Properties predicted by machine learning for possibly hypothetical materials (not first-principles results)

Within ML-r²SCAN with HSE06 band edges, a native Y interstitial (Y_{i}) in Y2Ge2O7 (space group Fd-3m, no. 227) (Δμ at the growth limit of lowest defect ΔH_f) (remark: further charges may be stable) is found to have a formation energy for E_F in the middle of the band gap of 5.7 eV. Within an ML model of the study of a defect (r²SCAN, against HSE06's band edges), Co in an interstitial position (Co_{i}) in InTa7O19 (space group P-6c2, no. 188) (remark: further charges may be stable) is found to have a ΔH_f of the defect at E_F = E_VBM + E_g/2 in its most favorable growth limit of -1.5 eV. Within ML-r²SCAN with HSE06 band edges, a vacant Y site (Va_{Y}) in Y3CrSe6 (space group Pnnm, no. 58) (Δμ at the growth limit of lowest defect ΔH_f) (remark: further charges may be stable) is found to have a formation energy for E_F in the middle of the band gap of 1.4 eV. H in an interstitial position (H_{i}) in NaLiHfGeO5 (space group P2_1, no. 4) (Δμ at the growth limit of lowest defect ΔH_f) was studied in ML-r²SCAN+rVV10 with HSE06 band edges (remark: further charges may be stable), where its formation energy for E_F in the middle of the band gap equals 0.6 eV. Within ML-r²SCAN with HSE06 band edges, Co substituting for Na in Na2TaSbO6 (space group C2/m) (optimal growth conditions for forming the defect) (remark: further charges may be stable) is found to have a formation energy for E_F in the middle of the band gap of 0.9 eV. Within ML-r²SCAN with HSE06 band edges, Mn in an interstitial position (Mn_{i}) in BiRhSe (space group P2_13, no. 198) (Δμ at the growth limit of lowest defect ΔH_f) (remark: further charges may be stable) is found to have a formation energy for E_F in the middle of the band gap of 1.6 eV. Ti-site Sc (Sc_{Ti}) in BaTi6O13 (space group P-1, no. 2) was studied in an ML model of the study of a defect (r²SCAN, against HSE06's band edges) (remark: further charges may be stable), where its ΔH_f of the defect at E_F = E_VBM + E_g/2 in its most favorable growth limit equals 0.6 eV. Within ML-r²SCAN with HSE06 band edges, interstitial O in Ba3Ac4Ti3V2O19 (space group P63) (in the growth that favours it most) (remark: further charges may be stable) is found to have a formation energy for E_F in the middle of the band gap of 1.5 eV. Within ML-r²SCAN with HSE06 band edges, a S-on-Hg antisite defect (S_{Hg}) in RhHg2BS4 (space group Pmn2_1, no. 31) (Δμ at the growth limit of lowest defect ΔH_f) (remark: further charges may be stable) is found to have a formation energy for E_F in the middle of the band gap of 1.5 eV. Within ML-r²SCAN with HSE06 band edges, Sb-site Ge (Ge_{Sb}) in half-Heusler TaRuSb (Δμ at the growth limit of lowest defect ΔH_f) (remark: further charges may be stable) is found to have a formation energy for E_F in the middle of the band gap of 0.4 eV. H in an interstitial position (H_{i}) in CoBeTe2 (space group P-4m2, no. 115) was studied in an ML model of the study of a defect (r²SCAN+rVV10, against HSE06's band edges) (remark: further charges may be stable), where its ΔH_f of the defect at E_F = E_VBM + E_g/2 in its most favorable growth limit equals 1.5 eV. Within an ML model of the study of a defect (r²SCAN, against HSE06's band edges), Hf on La's site in LaTbSe3 (space group Pnma) (remark: further charges may be stable) is found to have a ΔH_f of the defect at E_F = E_VBM + E_g/2 in its most favorable growth limit of 0.7 eV. Within ML-r²SCAN with HSE06 band edges, a native Al interstitial (Al_{i}) in AlNbO4 (space group P2/c, no. 13) (Δμ at the growth limit of lowest defect ΔH_f) (remark: further charges may be stable) is found to have a formation energy for E_F in the middle of the band gap of -1.5 eV. Y vacancy in Zn3YGaO6 (space group R3m) (in the growth that favours it most) was studied in ML-r²SCAN with HSE06 band edges (remark: further charges may be stable), where its formation energy for E_F in the middle of the band gap equals 4.6 eV. Within ML-r²SCAN with HSE06 band edges, S on Te's site in RuTe2 (space group Pnnm) (in the growth that favours it most) (remark: further charges may be stable) is found to have a formation energy for E_F in the middle of the band gap of 0.5 eV. Within an ML model of the study of a defect (r²SCAN+rVV10, against HSE06's band edges), Ge-site Cr (Cr_{Ge}) in Ag2HgGeTe2S2 (space group C2, no. 5) (remark: further charges may be stable) is found to have a ΔH_f of the defect at E_F = E_VBM + E_g/2 in its most favorable growth limit of 1.4 eV. Within ML-r²SCAN with HSE06 band edges, Zn on Cu's site in CuGeSbS (space group R3m) (in the growth that favours it most) (remark: further charges may be stable) is found to have a formation energy for E_F in the middle of the band gap of 0.7 eV. Within an ML model of the study of a defect (r²SCAN, against HSE06's band edges), N-site Ge (Ge_{N}) in Zn3BN3 (space group P4/mmm, no. 123) (remark: further charges may be stable) is found to have a ΔH_f of the defect at E_F = E_VBM + E_g/2 in its most favorable growth limit of 3.7 eV. As-site C (C_{As}) in Ga4AsP3 (space group P-43m, no. 215) (Δμ at the growth limit of lowest defect ΔH_f) was studied in ML-r²SCAN with HSE06 band edges (remark: further charges may be stable), where its formation energy for E_F in the middle of the band gap equals 1.1 eV. S vacancy in Bi2PdZrS6 (space group C2) (in the growth that favours it most) was studied in ML-r²SCAN with HSE06 band edges (remark: further charges may be stable), where its formation energy for E_F in the middle of the band gap equals 0.9 eV. A native Se interstitial (Se_{i}) in Ag3VSe4 (space group P-43m, no. 215) (Δμ at the growth limit of lowest defect ΔH_f) was studied in ML-r²SCAN with HSE06 band edges (remark: further charges may be stable), where its formation energy for E_F in the middle of the band gap equals 1.2 eV. Within ML-r²SCAN with HSE06 band edges, Sb-site Li (Li_{Sb}) in Sm3Cu3Sb4 (space group Pmma, no. 51) (Δμ at the growth limit of lowest defect ΔH_f) (remark: further charges may be stable) is found to have a formation energy for E_F in the middle of the band gap of 1.9 eV. Within ML-r²SCAN with HSE06 band edges, Sr-site La (La_{Sr}) in Sr3BeS4 (space group P-43m, no. 215) (Δμ at the growth limit of lowest defect ΔH_f) (remark: further charges may be stable) is found to have a formation energy for E_F in the middle of the band gap of -0.5 eV. Within ML-r²SCAN with HSE06 band edges, W-site vanadium in Y2W3O12 (space group P2_13, no. 198) (Δμ at the growth limit of lowest defect ΔH_f) (remark: further charges may be stable) is found to have a formation energy for E_F in the middle of the band gap of 1.4 eV. W-site Zr (Zr_{W}) in kiddcreekite Cu6SnWS8 (Δμ at the growth limit of lowest defect ΔH_f) was studied in ML-r²SCAN with HSE06 band edges (remark: further charges may be stable), where its formation energy for E_F in the middle of the band gap equals 1.8 eV. Br in an interstitial position (Br_{i}) in SnSbO4 (space group Cm, no. 8) was studied in an ML model of the study of a defect (r²SCAN, against HSE06's band edges) (remark: further charges may be stable), where its ΔH_f of the defect at E_F = E_VBM + E_g/2 in its most favorable growth limit equals 4.0 eV. Within an ML model of the study of a defect (r²SCAN, against HSE06's band edges), Zn in an interstitial position (Zn_{i}) in CsGdBeTe3 (space group Cmcm, no. 63) (remark: further charges may be stable) is found to have a ΔH_f of the defect at E_F = E_VBM + E_g/2 in its most favorable growth limit of 1.9 eV. Within ML-r²SCAN with HSE06 band edges, Al vacancy in Al2W2O9 (space group Pbcn) (in the growth that favours it most) (remark: further charges may be stable) is found to have a formation energy for E_F in the middle of the band gap of 3.7 eV. Ga-site Mg (Mg_{Ga}) in In3GaO6 (space group Ia-3, no. 206) (Δμ at the growth limit of lowest defect ΔH_f) was studied in ML-r²SCAN with HSE06 band edges (remark: further charges may be stable), where its formation energy for E_F in the middle of the band gap equals 1.3 eV. Ni on Cu's site in CuCdAlTe3 (space group Cm) (in the growth that favours it most) was studied in ML-r²SCAN+rVV10 with HSE06 band edges (remark: further charges may be stable), where its formation energy for E_F in the middle of the band gap equals 0.8 eV. Within ML-r²SCAN+rVV10 with HSE06 band edges, As-site C (C_{As}) in As2S3 (space group P2_1/c, no. 14) (Δμ at the growth limit of lowest defect ΔH_f) (remark: further charges may be stable) is found to have a formation energy for E_F in the middle of the band gap of 2.2 eV. Interstitial H in Na2Ta4O11 (space group R-3c) (in the growth that favours it most) was studied in ML-r²SCAN with HSE06 band edges (remark: further charges may be stable), where its formation energy for E_F in the middle of the band gap equals 0.1 eV.